- LiCa3Bi12S4 [P21/m], Bi and Ca on each other's sites, charge: 0: ML-r2SCAN antisite pair formation energy (nearby sites) 0.94 eV
- Sr3NiRh2O9 [P-3m1], Rh and Ni on each other's sites, charge: 0: ML-r²SCAN+U antisite pair formation energy (nearby sites) 0.56 eV
- TiSnPb2O6 [No. 2], paired Ti-on-Sn and Sn-on-Ti antisites, charge: 0: ML-r2SCAN antisite pair formation energy (nearby sites) 0.01 eV
- Rh3V2O10 [I4mm], O and Rh on each other's sites, charge: 0: ML-r2SCAN antisite pair formation energy (nearby sites) 5.40 eV
- Sr4Zn8Pd15Pt5 [R3m], Zn and Pd on each other's sites, charge: 0: ML-r2SCAN antisite pair formation energy (nearby sites) 0.17 eV
- AuGeS [No. 38], paired S-on-Ge and Ge-on-S antisites, charge: 0: ML-r²SCAN+rVV10 antisite pair formation energy (nearby sites) 1.48 eV
- PtZn2Ge3 [No. 191], paired Ge-on-Pt and Pt-on-Ge antisites, charge: 0: ML-r2SCAN antisite pair formation energy (nearby sites) 0.97 eV
- Sn2Sc [No. 63], paired Sn-on-Sc and Sc-on-Sn antisites, charge: 0: ML-r2SCAN antisite pair formation energy (nearby sites) 2.19 eV
- Sr3RuN3 [Cmcm], Ru and Sr on each other's sites, charge: 0: ML-r2SCAN antisite pair formation energy (nearby sites) 4.41 eV
- Pb3SrS4 [No. 123], paired Pb-on-Sr and Sr-on-Pb antisites, charge: 0: ML-r²SCAN+rVV10 antisite pair formation energy (nearby sites) 0.02 eV
- Ni2CuSi2 [No. 139], paired Ni-on-Si and Si-on-Ni antisites, charge: 0: ML-r2SCAN antisite pair formation energy (nearby sites) 1.67 eV
- Co2Mg [No. 194], paired Co-on-Mg and Mg-on-Co antisites, charge: 0: ML-r2SCAN antisite pair formation energy (nearby sites) 1.11 eV
- InCaO3 [No. 185], paired In-on-Ca and Ca-on-In antisites, charge: 0: ML-r2SCAN antisite pair formation energy (nearby sites) 0.89 eV
- Bi5O9Sc [No. 36], paired Bi-on-Sc and Sc-on-Bi antisites, charge: 0: ML-r2SCAN antisite pair formation energy (nearby sites) 1.05 eV
- Ga10Sc11 [No. 139], paired Ga-on-Sc and Sc-on-Ga antisites, charge: 0: ML-r2SCAN antisite pair formation energy (nearby sites) 1.13 eV
- TiCuP [P-62m], Cu and Ti on each other's sites, charge: 0: ML-r2SCAN antisite pair formation energy (nearby sites) 1.91 eV
- MoAu6O12 [No. 148], paired Au-on-Mo and Mo-on-Au antisites, charge: 0: ML-r2SCAN antisite pair formation energy (nearby sites) 1.95 eV
- MoSc2O5 [No. 62], paired Mo-on-Sc and Sc-on-Mo antisites, charge: 0: ML-r²SCAN+U antisite pair formation energy (nearby sites) 0.79 eV
- Ca2Nb4Si5 [No. 72], paired Ca-on-Nb and Nb-on-Ca antisites, charge: 0: ML-r2SCAN antisite pair formation energy (nearby sites) 2.28 eV
- YI3O9 [No. 14], paired Y-on-O and O-on-Y antisites, charge: 0: ML-r2SCAN antisite pair formation energy (nearby sites) 6.69 eV
- Hf2PTe2 [No. 166], paired Hf-on-Te and Te-on-Hf antisites, charge: 0: ML-r2SCAN antisite pair formation energy (nearby sites) 6.10 eV
- La3Ga2Ge2Pt4 [No. 3], paired Ga-on-Pt and Pt-on-Ga antisites, charge: 0: ML-r2SCAN antisite pair formation energy (nearby sites) 0.46 eV
- CrTaB4 [No. 55], paired B-on-Cr and Cr-on-B antisites, charge: 0: ML-r2SCAN antisite pair formation energy (nearby sites) 4.94 eV
- In3K2 [No. 139], paired K-on-In and In-on-K antisites, charge: 0: ML-r2SCAN antisite pair formation energy (nearby sites) 1.32 eV